Formula & Symmetry & System & Functional & Result \\
\hline
trigonal Al$_{3}$ZnMo$_{3}$Pd$_{2}$F$_{18}$ & P-31c & - & ML-r2SCAN+U & CBM effective mass 16.9 m0 \\
solid solution of chromium in silver at a temperature of 600 K & - & - & ML-DFT (r2SCAN) & ΔG$_{seg}$ at grain boundaries -0.04 eV \\
NiTiMoO6 & C2/c & - & ML-r2SCAN+U & bulk modulus B 158 GPa \\
Ga7WSi8O28 & P1 & (02-1) surface & ML-DFT (r2SCAN) & surface formation energy 1.07 J/m^2 \\